| Formula | Space group | System | Theory | Surface energy per unit area [J m⁻²] |
|---|---|---|---|---|
| Ru3P2O7 | #74 | (010) slab | ML-DFT (r2SCAN) | 0.80 |
| PdMg2Sn | Amm2 | (211) surface | ML-DFT (r2SCAN) | 0.78 |
| Ir3In3B | #189 | (10-10) slab | ML-r²SCAN+rVV10 | 1.47 |
| ordered Mg1.5Zn0.5Ag | #65 | (010) slab | ML-DFT (r2SCAN) | 0.88 |